Surrogate-model predictions for possibly hypothetical materials:

We ran ML-r²SCAN+rVV10 with HSE06 band edges on a Fe(110) coating on Y2Si2O7(111) and found that its n-SBH is 2.2 eV.